Learned estimates of DFT results (not simulated directly)

[ML-r2SCAN+U] NiSiF6 (R-3), neutral Ni vacancy, Ni-rich: formation enthalpy = 8.42 eV
[ML-r2SCAN meta-GGA] monoclinic Nb3Hf3C (Cm), neutral Hf-site vacancy (V_Hf), hafnium chemical potential at its upper limit: formation enthalpy = 3.62 eV
[ML-r2SCAN meta-GGA] BaZn4O5 (P3m1), neutral O vacancy, O-rich: formation enthalpy = 3.56 eV
[ML-r2SCAN meta-GGA] monoclinic La2CN3 (C2/c), neutral C-site vacancy (V_C), carbon chemical potential at its upper limit: formation enthalpy = 1.37 eV
[ML-r2SCAN meta-GGA] Ba3Ga3Si (Imm2), neutral Ba vacancy, Ba-rich: formation enthalpy = 2.09 eV
[ML-r2SCAN meta-GGA] tetragonal Bi4In3S8 (I4/mmm), neutral In-site vacancy (V_In), indium chemical potential at its upper limit: formation enthalpy = -0.06 eV
[ML-r2SCAN meta-GGA] orthorhombic BaCaRu2O6 (Pmc2_1), neutral O-site vacancy (V_O), oxygen chemical potential at its upper limit: formation enthalpy = 3.53 eV
[ML-r2SCAN+rVV10] cubic Cu8NiTe5Se4 (Pm-3), neutral Cu-site vacancy (V_Cu), copper chemical potential at its upper limit: formation enthalpy = 0.52 eV
[ML-r2SCAN meta-GGA] tetragonal Sr4Hf3O10 (I4/mmm), neutral O-site vacancy (V_O), oxygen chemical potential at its upper limit: formation enthalpy = 6.76 eV
[ML-r2SCAN meta-GGA] Be5In2 (Ibam), neutral In vacancy, In-rich: formation enthalpy = 0.85 eV
[ML-r2SCAN meta-GGA] tetragonal Ta8N5 (P-4m2), neutral N-site vacancy (V_N), nitrogen chemical potential at its upper limit: formation enthalpy = 1.80 eV
[ML-HSE06 hybrid DFT] trigonal SrZrTeO6 (P-31c), neutral O-site vacancy (V_O), oxygen chemical potential at its upper limit: formation enthalpy = 2.99 eV
[ML-r2SCAN meta-GGA] monoclinic LiSrBiS3 (P2_1/m), neutral S-site vacancy (V_S), sulfur chemical potential at its upper limit: formation enthalpy = 2.40 eV
[ML-r2SCAN+rVV10] monoclinic MgCdZn2P4 (P2_1), neutral Zn-site vacancy (V_Zn), zinc chemical potential at its upper limit: formation enthalpy = 1.88 eV
[ML-r2SCAN+rVV10] trigonal TiO2 (P-3m1), neutral Ti-site vacancy (V_Ti), titanium chemical potential at its upper limit: formation enthalpy = 13.45 eV
[ML-r2SCAN meta-GGA] Ca2Pt2B (Fdd2), neutral Pt vacancy, Pt-rich: formation enthalpy = 2.75 eV